{"formula": "amorphous Zr52Hf48 oxynitride with 22% N", "xc": "ML-r²SCAN", "remark": "a learned potential made the glass", "static dielectric constant": 24.7}
{"formula": "xanthoconite Ag3AsS3", "xc": "ML-r²SCAN", "mean electron mass [m_e]": 0.82}
{"formula": "Ga3Si/amorphous hafnium silicate interface", "xc": "ML-r²SCAN", "remark": "a learned potential made the glass", "unrelaxed work of separation [J/m²]": 0.60}
{"formula": "triclinic Cs2Se4S", "sg": "P-1", "xc": "ML-r2SCAN+rVV10", "predicted band gap [eV]": 1.10}
{"formula": "Ag2BaSnS4(001) (I222)/GST124(0001) (R-3m) interface, fit 2", "xc": "ML-r2SCAN+rVV10 with HSE06 band edges", "valence offset (film less substrate) [eV]": -0.38}
{"formula": "amorphous SiZrOxNy (Si:Zr = 90:10, O:N = 41:59)", "xc": "ML-r2SCAN+rVV10", "remark": "a learned potential made the glass", "Young's modulus [GPa]": 173}
{"formula": "cubic CaPd3Se4", "sg": "Pm-3n", "case": "(211) facet", "xc": "ML-RPBE", "work function [eV]": 4.89}
{"formula": "gallium arsenide (111)B (F-43m) with a hafnium(10-11) (P63/mmc) overlayer, fit 2", "xc": "ML-r2SCAN+rVV10", "remark": "this method failed a lab check", "work of separation [J/m²]": 3.38}